Properties predicted by machine learning for real and hypothetical materials

According to ML-r2SCAN+SOC, monoclinic Er₅(BO₃)₂F₉ in C2/c has a valence-band linear Rashba/Dresselhaus spin-splitting coefficient of 0.0000 eV Å.